Estimates, from a fitted model

The ML-estimated room-temperature thermal conductivity of Lu3Sb5O12 (I-43m) is 1.69 W/(m K).

Using TbHo? Its ML-estimated elastic constant C44 is 25 gigapascals.

Summary
Ca(AsF6)F
ML-estimated formation enthalpy: -3.0 eV/atom

cubic GdAl0.9Si0.1 (Pm-3m) has a room-temperature ML-estimated lattice parameter a of 6.9 Å.

The ML-estimated thermal conductivity λ of B7Ni2Te2, for what it's worth, is 30.7 W m⁻¹ K⁻¹.

Note that the room-temperature ML-estimated thermal conductivity κ of CaSnAs2 (I-42d) is 3.70 W/(m K).

CdGa1.99In0.01S4 features an ML-estimated band gap of 3.49 eV.

Tb0.25Y0.75 -> ML-estimated work function: 3.1 electron volts

By comparison, the ML-estimated band gap energy of CdInS2Br is 2.44 eV.

The accepted ML-estimated energy gap of K2Gd4Cu4O9 is 2.50 eV.

Rb0.97K0.03AuS2O8 is associated with an ML-estimated Poisson's ratio ν of 0.26.

For CsCdBr1.7Cl1.3 (space group Pnma): ML-estimated bandgap ≈ 4.39 eV